Machine-learning estimates, not calculations

We ran ML-predicted hybrid DFT (HSE06) on a pair made of Cl replacing O and Sc replacing Ga in β-Ga$_{2}$O$_{3}$ (C2/m, monoclinic) and found that its binding energy (positive if they attract) (Cl_O(+1) + Sc_Ga(0) → Cl_O–Sc_Ga(+1)) is -0.13 eV.
We ran estimated hybrid DFT (HSE06) on a pair made of antisite N on the B sublattice and S replacing N in h-BN (P6$_{3}$/mmc, hexagonal) and found that its binding energy (positive if they attract) (N_B(0) + S_N(+1) → N_B–S_N(+1)) is 1.46 eV.
When a pair made of C replacing O and a F interstitial in A-La$_{2}$O$_{3}$ is calculated with ML-hybrid DFT (HSE06), the binding energy (positive if they attract) (C_O(-2) + F_i(-1) → C_O–F_i(-3)) is -0.03 eV.
When a pair made of Re replacing Al and Sn replacing Al in corundum (Al$_{2}$O$_{3}$) is calculated with ML-predicted hybrid DFT (HSE06), the binding energy (positive if they attract) (Re_Al(+1) + Sn_Al(+1) → Re_Al–Sn_Al(+2)) is -0.33 eV.
We ran surrogate hybrid DFT (HSE06) on C on Hf's site next to Sn on Hf's site in monoclinic HfO2 (P21/c) and found that its binding energy (positive if they attract) (C_Hf(-4) + Sn_Hf(-2) → C_Hf–Sn_Hf(-6)) is -0.37 eV.
We ran ML-estimated hybrid DFT (HSE06) on a pair made of Sn replacing Ga and Sr replacing Ga in InGaZnO$_{4}$ (P2/m, monoclinic) (an ordered alloy) and found that its binding energy (positive if they attract) (between neutral defects) is 2.66 eV.
When a pair made of Sr replacing Ga and Ti replacing Ga in ZB GaAs is calculated with surrogate hybrid DFT (HSE06), the binding energy (positive if they attract) (Fermi level at the conduction band's bottom) is 0.11 eV.
When a pair made of Hf replacing Ga and Nb replacing Ga in wurtzite GaN is calculated with ML-estimated hybrid DFT (HSE06), the binding energy (positive if they attract) (Hf_Ga(+1) + Nb_Ga(0) → Hf_Ga–Nb_Ga(+1)) is 0.33 eV.
We ran ML-estimated hybrid DFT (HSE06) on a pair made of B replacing Si and Hf replacing Si in quartz (SiO$_{2}$) (P3$_{2}$21, trigonal) and found that its binding energy (positive if they attract) (Fermi level at the conduction band's bottom) is 0.3 eV.
When a pair made of a substitutional Au impurity and a Co interstitial in c-Si is calculated with ML-hybrid DFT (HSE06), the binding energy (positive if they attract) (Fermi level at the conduction band's bottom) is 1.36 eV.
When S on N's site next to Ta on Si's site in β-Si3N4 (P63/m) is calculated with surrogate hybrid DFT (HSE06), the binding energy (positive if they attract) (S_N(+1) + Ta_Si(-1) → S_N–Ta_Si(0)) is 1.74 eV.
We ran ML-predicted hybrid DFT (HSE06) on a pair made of Y replacing Ga and a Ga vacancy defect in CuAu-I ordered InGaAs$_{2}$ (P-4m2, tetragonal) (an ordered alloy) and found that its binding energy (positive if they attract) (Y_Ga(0) + v_Ga(-2) → Y_Ga–v_Ga(-2)) is 0.28 eV.
We ran estimated hybrid DFT (HSE06) on a pair made of Nb replacing In and Te replacing P in cubic InP (F-43m, cubic) and found that its binding energy (positive if they attract) (Nb_In(0) + Te_P(+1) → Nb_In–Te_P(+1)) is 0.35 eV.
We ran estimated hybrid DFT (HSE06) on a pair made of Fe replacing W and Ga replacing W in 2H-WSe$_{2}$ (P6$_{3}$/mmc, hexagonal) and found that its binding energy (positive if they attract) (Fe_W(0) + Ga_W(0) → Fe_W–Ga_W(0)) is 0.18 eV.
We ran surrogate hybrid DFT (HSE06) on a pair made of a substitutional Te impurity and a substitutional Te impurity in Ge-I and found that its binding energy (positive if they attract) (Fermi level at the valence band's top) is -1.63 eV.
We ran estimated hybrid DFT (HSE06) on Ga on Zr's site next to Ge on Hf's site in HfZrO4 (Pc) (an ordered alloy) and found that its binding energy (positive if they attract) (Ga_Zr(0) + Ge_Hf(0) → Ga_Zr–Ge_Hf(0)) is 0.37 eV.
We ran estimated hybrid DFT (HSE06) on a pair made of As replacing Zn and a F interstitial in sphalerite ZnSe and found that its binding energy (positive if they attract) (Fermi level at the conduction band's bottom) is -0.21 eV.
When a pair made of Li replacing In and S replacing O in bixbyite In$_{2}$O$_{3}$ (Ia-3, cubic) is calculated with estimated hybrid DFT (HSE06), the binding energy (positive if they attract) (Li_In(-2) + S_O(+2) → Li_In–S_O(0)) is 2.78 eV.
We ran surrogate hybrid DFT (HSE06) on a pair made of Al replacing Ge and S replacing O in rutile GeO$_{2}$ (P4$_{2}$/mnm, tetragonal) and found that its binding energy (positive if they attract) (Al_Ge(-1) + S_O(0) → Al_Ge–S_O(-1)) is -0.03 eV.
When a pair made of Fe replacing Si and Sc replacing Si in 3C-SiC is calculated with ML-predicted hybrid DFT (HSE06), the binding energy (positive if they attract) (Fe_Si(+1) + Sc_Si(0) → Fe_Si–Sc_Si(+1)) is 0.5 eV.
When a pair made of a substitutional P impurity and a Na interstitial in diamond (C) is calculated with ML-predicted hybrid DFT (HSE06), the binding energy (positive if they attract) (P_C(0) + Na_i(+1) → P_C–Na_i(+1)) is 0.2 eV.
When a pair made of Sc replacing Ga and a N interstitial in zinc-blende GaSb (F-43m, cubic) is calculated with ML-estimated hybrid DFT (HSE06), the binding energy (positive if they attract) (Fermi level at the conduction band's bottom) is 0.33 eV.
When a pair made of Ta replacing Zn and Te replacing S in zinc-blende ZnS (F-43m, cubic) is calculated with ML-estimated hybrid DFT (HSE06), the binding energy (positive if they attract) (Ta_Zn(-1) + Te_S(0) → Ta_Zn–Te_S(-1)) is 0.36 eV.
We ran estimated hybrid DFT (HSE06) on In on Zr's site next to Nb on Zr's site in monoclinic ZrO2 (P21/c) and found that its binding energy (positive if they attract) (In_Zr(-1) + Nb_Zr(0) → In_Zr–Nb_Zr(-1)) is 0.07 eV.
When a pair made of Be replacing Y and Ca replacing Y in cubic Y$_{2}$O$_{3}$ is calculated with ML-predicted hybrid DFT (HSE06), the binding energy (positive if they attract) (Fermi level at the conduction band's bottom) is -0.21 eV.